orthorhombic Pd$_{2}$AgAu$_{3}$ [Amm2, no. 38] / ML-r²SCAN / estimated bandgap 0.00 eV
tetragonal La$_{2}$Co$_{3}$AuSi$_{4}$ [P$\bar{4}$m2, no. 115] / ML-HSE06 / estimated bandgap 0.00 eV
orthorhombic Sc$_{11}$Cu$_{4}$In$_{9}$ [Amm2, no. 38] / ML-r²SCAN / bulk modulus B 80 GPa
trigonal Ca$_{2}$ZnP$_{2}$ [P3m1, no. 156], samarium substitutional on calcium / ML-HSE06 (remark: further charges may be stable; 4f levels left out) / (0/+1) level relative to the valence band maximum 1.30 eV
monoclinic CaAgSbTe$_{3}$ [P2$_{1}$/m, no. 11], nitrogen substitutional on tellurium / ML-r²SCAN+rVV10 with HSE06 band edges (remark: further charges may be stable) / acceptor ionization energy (-1/0) 0.00 eV
I-4 Ni3P(101) on P42/mnm MgF2(100) / ML-r²SCAN+rVV10 with HSE06 band edges (remark: this method failed a lab check) / n-type barrier height 2.93 eV
orthorhombic YHf$_{2}$NbIr$_{2}$ [Pmmn, no. 59], (001) surface / ML-r²SCAN / E$_{ads}$ of OH (r2SCAN) -2.31 eV
bilayer TaS3 / ML-r²SCAN+rVV10 (remark: this method failed a lab check) / work of separation W$_{sep}$ 0.345 J m-2
CrMn3B4 [Pmm2], (112) surface / ML-r²SCAN / surface energy σ 2.53 J m-2
single-layer PbI$_{2}$/In (001) interface / ML-r²SCAN+rVV10 / work of separation without relaxation 0.24 J m-2
tetragonal TiNi$_{5}$Ga$_{2}$ [I4/mmm, no. 139] / ML-r²SCAN / estimated bandgap 0.00 eV
rhombohedral MgTiO$_{3}$ (0001) covered by cubic La (111) / ML-r²SCAN+rVV10 (remark: this method failed a lab check) / W$_{sep}$ 1.88 J m-2